Approximate values: calculated results with some random noise added.

Approximate HSE06 hybrid DFT puts the binding energy (neutral pair from neutral constituents, energy cost of separating the pair) for a substitutional Al impurity at the Zn site neighboring a substitutional Ga impurity at the Zn site in zincite (ZnO) at -0.8 eV.
Here the binding energy (neutral pair from neutral constituents, energy cost of separating the pair) for a substitutional Si impurity at the Ga site neighboring a substitutional Te impurity at the As site in zinc blende GaAs is given by approximate HSE06 hybrid DFT as 0.2 eV.
If you need the binding energy (neutral pair from neutral constituents, energy cost of separating the pair) for a substitutional In atom neighboring a substitutional Sn atom in alpha-Ge, approximate HSE06 hybrid DFT gives about -0.04 eV.
At the approximate HSE06 hybrid DFT level, the binding energy (neutral pair from neutral constituents, energy cost of separating the pair) for a substitutional Mg impurity at the Ti site neighboring a substitutional Sc impurity at the Ti site in tetragonal SrTiO3 (I4/mcm) (remark: sensitive to the host's soft mode; the perfect host can distort, which the reference lacks; Mg_Ti–Sc_Ti(0) has rearranged away from the named sites; the host may rearrange around Mg_Ti–Sc_Ti(0); the host may rearrange around Mg_Ti(0)) is about 0.09 eV.
The short answer is that the approximate HSE06 hybrid DFT binding energy (neutral pair from neutral constituents, energy cost of separating the pair) for the Pt–vacancy pair in diamond cubic Si (Fd-3m) is 2.53 eV.
We consider As on N's site next to Sn on Ga's site in wurtzite GaN (P63mc), for which the approximate HSE06 hybrid DFT binding energy (neutral pair from neutral constituents, energy cost of separating the pair) is about 0.32 eV.
For a system consisting of Al on Zr's site next to Ca on Zr's site in monoclinic ZrO2 (P21/c) (remark: the host may rearrange around Al_Zr–Ca_Zr(0); the host may rearrange around Ca_Zr(0)), the approximate HSE06 hybrid DFT binding energy (neutral pair from neutral constituents, energy cost of separating the pair) is about 1.4 eV.
System: a substitutional Ge impurity at the Al site neighboring a substitutional Li impurity at the Al site in wurtzite AlN; functional: approximate HSE06 hybrid DFT; binding energy (neutral pair from neutral constituents, energy cost of separating the pair): about 4.49 eV.
